README: all listed values are machine-learned estimates of what the stated method would give and should not be cited as calculations or measurements. Some random noise has been added.

Checked the estimated HSE06 binding energy (positive if they attract) (between neutral defects) for Co_{Ge}-Sc_{Ge} in zinc-blende SiGe (long-range-ordered alloy) and got about 1.0 eV.
Applied to Ru (0001)/rutile-type TiO2 (110) with Zr at 0.17 monolayer coverage between film and substrate (remark: not checked against measurements), estimated r2SCAN gives the separation energy per unit area (after relaxation, impurity kept on the side that minimizes the energy) as about 1.8 J m-2.
The estimated HSE06 result for the interstitial-to-cluster binding energy of interstitial Na bound to the dopant-decorated vacancy AlV in diamond-cubic germanium (remark: all defects neutral) is 1.3 eV.
If you need the binding energy (energy released when two neutral defects form a neutral pair) for an added O atom on top of the layer immediately neighbouring one Li atom adsorbed on the sheet in 1L MoSe2, estimated HSE06 gives 2.1 eV.
The sequential binding energy (energy with which the preformed neutral cluster holds one further neutral interstitial) that estimated HSE06 assigns to the defect in diamond-cubic Ge (Fd-3m) made by adding interstitial Na to the Sb2V complex is about 1.5 eV.
